Surrogate-model predictions

With ML-estimated HSE06 hybrid DFT, we obtain for Si(O)–Zr(Hf) in orthorhombic hafnium oxide (HfO2) (space group Pca2_1, #29) (remark: shallow levels aren't counted) a (2+/0) level relative to the valence band maximum of 2.95 eV.

Calculations on Ga on Mg's site next to interstitial Co in MgO (space group Fm-3m) with ML-estimated HSE06 hybrid DFT (remark: shallow levels aren't counted) yield a (0/-) level relative to the valence band maximum of 5.81 eV.

Calculations on As on Ga's site next to Mo on Ga's site in beta-Ga2O3 (space group C2/m) with estimated HSE06 hybrid DFT (remark: shallow levels aren't counted) yield a (4+/3+) level relative to the valence band maximum of 1.41 eV.

Calculations on F on O's site next to P on Zr's site in HfZrO4 (space group Pc) (an ordered alloy) with ML-estimated HSE06 hybrid DFT (remark: shallow levels aren't counted) yield a (2+/0) level relative to the valence band maximum of 4.19 eV.

With ML-estimated HSE06 hybrid DFT, we obtain for C(O)–Vac(Si) in tetragonal zirconium silicate (ZrSiO4) (space group I4_1/amd, #141) (remark: shallow levels aren't counted) a (6+/5+) level relative to the valence band maximum of 0.1 eV.

With surrogate HSE06 hybrid DFT, we obtain for B(Si)–S(O) in zircon-type hafnium silicate (remark: shallow levels aren't counted) a (5+/3+) level relative to the valence band maximum of 0.29 eV.

Calculations on Ti(Si)–Fe(i) in β-silicon nitride with surrogate HSE06 hybrid DFT (remark: shallow levels aren't counted) yield a (0/-) level relative to the valence band maximum of 3.84 eV.

Calculations on Al(Si)–N(Si) in zinc-blende SiGe (space group F-43m, #216) (chemically ordered alloy) with ML-estimated HSE06 hybrid DFT (remark: shallow levels aren't counted) yield a (-/2-) level relative to the valence band maximum of 0.99 eV.

With estimated HSE06 hybrid DFT, we obtain for As(O)–Ga(La) in hexagonal lanthanum oxide (remark: shallow levels aren't counted) a (3+/+) level relative to the valence band maximum of 2.3 eV.

With ML-predicted HSE06 hybrid DFT, we obtain for Cd on B's site next to interstitial Cl in h-BN (space group P63/mmc) (remark: shallow levels aren't counted) a (0/2-) level relative to the valence band maximum of 4.43 eV.

Calculations on Cl(i)–K(i) in diamond cubic silicon with ML-estimated HSE06 hybrid DFT (remark: shallow levels aren't counted) yield a (2+/+) level relative to the valence band maximum of 0.7 eV.

With ML-predicted HSE06 hybrid DFT, we obtain for Fe(Sn)–K(i) in rutile tin dioxide (remark: shallow levels aren't counted) a (2+/+) level relative to the valence band maximum of 0.56 eV.